Surrogate-model predictions

Crystal; Functional; Remark; Result
hexagonal Ti₂InN (0001)/cubic ScF₃ (110) interface; estimated r²SCAN+rVV10; this method failed a lab check: work of separation; ideal work of separation (W_sep) 1.2 J m-2
monoclinic BiO₂ (100)/tetragonal BaSrTi₂O₆ (100) [perovskite (110)] interface; estimated r²SCAN+rVV10; -; ideal work of separation (W_sep) 0.79 J m-2
cubic YN (100)/tetragonal RbAlF₄ (001) interface; estimated r²SCAN+rVV10; -; ideal work of separation (W_sep) 0.24 J m-2
cubic FeRh (110)/cubic SrMg (110) interface; estimated r²SCAN+rVV10; -; ideal work of separation (W_sep) 2.28 J m-2
cubic YP (100)/tetragonal Ba₂Nb₅O₉ (001) interface; estimated r²SCAN+rVV10; -; ideal work of separation (W_sep) 1.68 J m-2
cubic SrTl (100)/face-centered cubic Ag (100) interface; estimated r²SCAN+rVV10; -; ideal work of separation (W_sep) 1.88 J m-2
VN (001) (rock salt structure)–Ag (001) interface; estimated r²SCAN+rVV10; this method has passed no lab check, and failed one on pairs that react; separation work 1.4 J m-2
monoclinic TaS₃ (102̄)/hexagonal ZnO (101̄0) interface; estimated r²SCAN+rVV10; this method failed a lab check: work of separation; ideal work of separation (W_sep) 0.57 J m-2